{"compound": "Sb", "space_group": "R3̄m, No. 166", "system": "dilute-limit Zr incorporation", "method": "ML-r2SCAN+rVV10", "solution enthalpy referenced to the pure solute element [eV]": 0.27}